Approximate values: calculated results with some random noise added.

In the approximate r2SCAN with HSE06 band edges description of the Ta$_2$Si–O-terminated diamond (001) interface (remark: this method failed its lab check), the p-type SBH is 2.3 eV.
Note that the approximate DFT-HSE06 E$_b$ (neutral pair from neutral constituents, energy released on pairing) for substitutional sulfur neighboring substitutional tin in diamond-cubic Ge (Fd-3m) is 0.24 eV.
In approximate DFT-r2SCAN, the minimum energy found with respect to the nearest pair for charge 0 and defect–defect distance 3.56 Å associated with Al on C's site next to As on C's site in C (Fd-3m) is -1.09 eV.
The E$_b$ (neutral pair from neutral constituents, energy released on pairing) that approximate DFT-HSE06 assigns to In on Ga's site next to interstitial Ga in wurtzite GaN (P63mc) is about -0.10 eV.
Within approximate DFT-HSE06, the E$_b$ (neutral pair from neutral constituents, energy released on pairing) for a tungsten-for-indium substitution neighboring a vacancy on the zinc sublattice in monoclinic Ga1 In1 O4 Zn1 (P2/m, an ordered alloy) (remark: the host may rearrange around v_Zn(0)) comes to about 4.81 eV.
Note that the approximate r2SCAN with HSE06 band edges n-type SBH for the Ta$_5$Sb$_4$–Si (110) interface (remark: this method failed its lab check) is about 0.43 eV.
For the unrelaxed separation energy per unit area of a Nb$_2$CS$_2$ contact to ML ZrSe$_3$, approximate r2SCAN+rVV10 yields about 0.44 J/m2.
